Machine-learning estimates, not calculations

NbTe4(110)/NiSi2(110) junction by ML-r2SCAN+rVV10 => W_sep 0.65 J/m^2
GaAs(100)/BaCu2O2(001) junction by ML-r2SCAN+rVV10 => W_sep 1.67 J/m^2